Surrogate-model predictions

{"compound": "cubic ThSe (100)/tetragonal Hf2Ge (101) interface", "method": "ML-estimated r2SCAN+rVV10", "work per unit area to separate the interface into two free surfaces [J/m²]": 1.94}
{"compound": "cubic Cu (100)/trigonal Ta2C (01-11) interface", "method": "ML-estimated r2SCAN+rVV10", "work per unit area to separate the interface into two free surfaces [J/m²]": 3.46}
{"compound": "cubic Cu (110)/trigonal Nd2O2Se (0001) interface", "method": "ML-estimated r2SCAN+rVV10", "remark": "this method failed a lab check: work of separation", "work per unit area to separate the interface into two free surfaces [J/m²]": 1.34}
{"compound": "hexagonal Pd2Ge (11-21)/trigonal Ho2O2Se (01-11) interface", "method": "ML-estimated r2SCAN+rVV10", "remark": "this method failed a lab check: work of separation", "work per unit area to separate the interface into two free surfaces [J/m²]": 1.14}
{"compound": "cubic YH2 (111)/tetragonal SrGa4 (112) interface", "method": "ML-estimated r2SCAN+rVV10", "work per unit area to separate the interface into two free surfaces [J/m²]": 1.33}
{"compound": "tetragonal FePt (100)/monoclinic NdCuS2 (001) interface", "method": "ML-estimated r2SCAN+rVV10", "remark": "this method failed a lab check: work of separation", "work per unit area to separate the interface into two free surfaces [J/m²]": 2.04}
{"compound": "rhombohedral Ti2O3 (11-20)/tetragonal MgH2 (100) interface", "method": "ML-estimated r2SCAN+rVV10", "remark": "this method failed a lab check: work of separation", "work per unit area to separate the interface into two free surfaces [J/m²]": 2.17}
{"compound": "hexagonal Lu (10-10)/orthorhombic Cr3C2 (001) interface", "method": "ML-estimated r2SCAN+rVV10", "work per unit area to separate the interface into two free surfaces [J/m²]": 4.13}